Output of a DFT surrogate for materials that may not exist

When RbFeIr2O8 in P-3m1 is calculated with ML-r2SCAN+U, the estimated band gap is 0.0 eV.
When a film of rhombohedral RbHoO2 (0001) on rhombohedral RbErO2 (0001) is calculated with ML-r2SCAN+rVV10 (remark: this method failed a lab check), the separation work is 1.3 J/m2.
We ran ML-r2SCAN+rVV10 on TaHPo2 in R3m and found that its CBM effective mass is 0.4 m0.
We ran ML-HSE06 with spin–orbit coupling on the Ga0.8125In0.1875As/aluminum phosphide heterojunction, pseudomorphic on InP(001) (remark: this method failed a lab check) and found that its VBO (In0.1875Ga0.8125As relative to AlP) is 0.7 eV.
When an aluminum substitutional on copper (AlCu) in YCuS2 in R-3m is calculated with ML-r2SCAN with HSE06 band edges (remark: further charges may be stable), the (+1/0) defect level above the top of the valence band is 1.7 eV.
We ran ML-HSE06 on LiEu2RuO6 in P21/c and found that its estimated band gap is 1.7 eV.
When Cu3H4V2O8 in C2/c is calculated with ML-r2SCAN+U+rVV10, the estimated band gap is 0.6 eV.
We ran ML-r2SCAN+rVV10 with HSE06 band edges on an aluminum substitutional on magnesium (AlMg) in ordered Mg0.25Cd0.5Zn0.25Te in I-4 (remark: further charges may be stable) and found that its (0/-1) defect level above the top of the valence band is 2.2 eV.
We ran ML-r2SCAN+rVV10 with HSE06 band edges on orthorhombic Ag3PSe4 (110) with a hcp erbium (10-11) overlayer (remark: this method failed a lab check; 4f levels left out) and found that its Schottky barrier Φn is 0.5 eV.
When ordered Cs0.5Rb0.5BF4 in R-3m is calculated with ML-r2SCAN, the heat of formation is -3.3 eV/atom.
We ran ML-r2SCAN on MnRh6Al5 in Cmmm and found that its Drude plasma frequency is 3.7 eV.
When the (110) surface plane of CaLa3H8 in Pm-3m is calculated with ML-r2SCAN, the CO adsorption energy (r2SCAN) is -1.4 eV.
We ran ML-r2SCAN+rVV10 on a film of α-Ti3AlC2 (0001) on rhombohedral diyttrium carbide (0001) (remark: this method failed a lab check) and found that its separation work is 2.9 J/m2.
When SmSn2O3Br in P4/nmm is calculated with ML-HSE06 (remark: 4f levels left out), the estimated band gap is 1.7 eV.
We ran ML-r2SCAN on CaSm2Gd5N8 in I4/mmm and found that its heat of formation is -1.6 eV/atom.
We ran ML-r2SCAN on an amorphous SiO2–HfO2 dielectric stack incorporating a layer of La–Ta–O with cation fractions of 75% La and 25% Ta (remark: a learned potential made the glass; this method failed a lab check; the HfO2 is largely crystalline) and found that its Vth shift is -0.50 V.